Estimates for ideal, clean interfaces

| Crystal | Method | Remark | Work of separation [J m-2] |
|---|---|---|---|
| Cu3Au(111)/ZrSi2(001) (C49 type) stack | estimated r²SCAN+rVV10 | this method has passed no lab check, and failed one on pairs that react | 2.66 |
| P-31m SrSb2O6(11-20) on Fd-3m Ge(111) | estimated r²SCAN+rVV10 | - | 1.67 |
| cubic SrTiO3(100) deposited on cubic GaSb(100) | estimated r²SCAN+rVV10 | - | 0.87 |
| Fm-3m Rb2O(111) on Pm-3m CsCl(110) | estimated r²SCAN+rVV10 | - | 0.23 |
| R-3m RbDyO2(0001) on Pnma SrZrO3(010) | estimated r²SCAN+rVV10 | - | 0.35 |
| CsCl-type YbIn(110) deposited on hexagonal Re(10-11) | estimated r²SCAN+rVV10 | - | 3.21 |
| trigonal CdAs2O6(10-11) deposited on wurtz-stannite Cu2CdSiS4(110) | estimated r²SCAN+rVV10 | - | 0.41 |
| Pm-3m FeRh(100) on P-3m1 ZrTe2(0001) | estimated r²SCAN+rVV10 | - | 1.59 |
| cubic GeTe(111) deposited on hexagonal BeO(11-20) | estimated r²SCAN+rVV10 | - | 0.3 |
| B2 TiRe(111) deposited on rhombohedral B13C2(0001) | estimated r²SCAN+rVV10 | - | 5.89 |
| L12 Ni3Si(111) deposited on hexagonal Zr(0001) | estimated r²SCAN+rVV10 | - | 4.5 |
| tetragonal Ta2Se(001) deposited on tetragonal MoSi2(001) | estimated r²SCAN+rVV10 | - | 0.68 |
| tetragonal HfH2(112) deposited on cubic V3Sb(100) | estimated r²SCAN+rVV10 | - | 3.53 |
| cubic PdCu3(100) deposited on tetragonal ZrO2(101) | estimated r²SCAN+rVV10 | this method failed a lab check: work of separation | 1.2 |
| cubic HoTl(111) deposited on γ′-Cu3Al(100) | estimated r²SCAN+rVV10 | - | 2.29 |
| P63/mmc MoS2(0001) on F-43m BAs(110) | estimated r²SCAN+rVV10 | - | 0.35 |
| P-4m2 Ga2AsP(100) [zincblende (110)] on F-43m ZnS(110) | estimated r²SCAN+rVV10 | - | 1.68 |
| B27-TiB(101) deposited on anti-ThCr2Si2-type Gd2BiO2(101) | estimated r²SCAN+rVV10 | - | 2.89 |
| Pbam Ti9Se2(010) on Fm-3m SrF2(110) | estimated r²SCAN+rVV10 | this method failed a lab check: work of separation | 0.66 |
| orthorhombic ScGe2(021) deposited on zinc-blende ZnTe(110) | estimated r²SCAN+rVV10 | this method failed a lab check: work of separation | 0.78 |
| hexagonal LiPd(10-10) deposited on orthorhombic PtGe(011) | estimated r²SCAN+rVV10 | - | 2.5 |
| tetragonal Ti2N(210) deposited on rhombohedral AlF3(10-14) | estimated r²SCAN+rVV10 | this method failed a lab check: work of separation | 1.38 |
| Re(0001) on CaO(110) (rock salt structure) | estimated r²SCAN+rVV10 | this method failed a lab check: a work of adhesion's change between two substrates | 1.65 |
| tetragonal ZrAl3(001) deposited on cubic LaS(100) | estimated r²SCAN+rVV10 | - | 1.93 |
| Pm-3m RuAl(110) on Pm-3m TmAu(111) | estimated r²SCAN+rVV10 | - | 3.14 |
| cubic ZrIr3(111) deposited on trigonal BaMg2Sb2(0001) | estimated r²SCAN+rVV10 | this method failed a lab check: work of separation | 2.1 |
| tetragonal Ta2Se(001) deposited on tetragonal BaTiO3(110) | estimated r²SCAN+rVV10 | this method failed a lab check: work of separation | 0.43 |
| orthorhombic Y4C5(010) deposited on emplectite BiCuS2(001) | estimated r²SCAN+rVV10 | this method failed a lab check: work of separation | 2.42 |
| monoclinic SrBi2O4(100) deposited on tetragonal GeO2(100) | estimated r²SCAN+rVV10 | - | 0.35 |
| Ag(001)/C-terminated WC(0001) (tungsten carbide type) stack | estimated r²SCAN+rVV10 | this method has passed no lab check, and failed one on pairs that react | 2.57 |
| P6/mmm MgB2(10-11) on P-3m1 CaCd2Sb2(01-11) | estimated r²SCAN+rVV10 | this method failed a lab check: work of separation | 1.16 |
| orthorhombic SrSn(010) deposited on orthorhombic RbO(011) | estimated r²SCAN+rVV10 | this method failed a lab check: work of separation | 0.29 |